Properties predicted by machine learning for known or invented materials.

We ran ML-r2SCAN with spin–orbit coupling on C₁₁H₈FPO (P1̄) and found that its spin splitting of the conduction band is 0.0 meV.

We ran ML-r2SCAN+rVV10 on the indium niobate (110) [P2/c]/Nb₃Si₂(111) [P4/mbm] interface and found that its shortest distance across the interface is 1.87 Å.

When a neutral Pd vacancy defect in Pd₂Ni (Pnma) (Pd-rich) is calculated with ML-r2SCAN meta-GGA, the change in total magnetization is -0.33 μB.

We ran ML-r2SCAN+U shifted to the HSE06 gap on AlZr₂VO₆ (P1) and found that its theoretical maximum power conversion efficiency of a 0.5 μm thick solar cell from direct absorption is 20.6 %.

We ran ML-r2SCAN+U and HSE06 on Zr₁₁SbO₂₄ (Pmm2) and found that its band strength A of the most intense IR absorption is 6677 km/mol.

We ran ML-r2SCAN meta-GGA on Cs₂Pt₃TiI₆Cl₆ (P1̄) and found that its average volume per atom is 35.8 Å3/atom.

We ran ML-r2SCAN meta-GGA on ScNb₃Se₆ (P6₃/mcm) and found that its real part of the refractive index is 3.90.

When Si₆Sn₃PdAu (R3̄m) is calculated with ML-r2SCAN meta-GGA, the reflectance at 450 nm is 50.7 %.